Estimates, from a fitted model

# ML-estimated volume per atom V₀ [Å^3]; ML-estimated Young's modulus [GPa]; ML-estimated highest Γ-point phonon frequency [cm⁻¹]; ML-estimated formation enthalpy [eV/atom]
CdSbH<sub>5</sub>C<sub>4</sub>S<sub>2</sub>O<sub>4</sub> [P2<sub>1</sub>/c] = 13.60 21.0 2900 -0.54
Pr<sub>3</sub>Pt<sub>3</sub>Bi<sub>4</sub> = 25.2 79 160 -0.96
Ag<sub>5</sub>InSe<sub>4</sub> = 22.6 37.3 210 -0.26
KW<sub>3</sub>ClO<sub>4</sub>F<sub>14</sub> = 15.30 27.4 1100 -2.37
Tm<sub>6</sub>CoSb<sub>1.84</sub>As<sub>0.16</sub> = 25.2 96 180 -0.73
Tm<sub>2</sub>Ti<sub>3</sub>Ge<sub>4</sub> = 18.31 161 300 -0.81
AsSe<sub>3</sub>N<sub>2</sub>F<sub>15</sub> = 15.36 17.3 1200 -1.59
KCdTeCl [Pbam] = 30.8 29.2 220 -1.23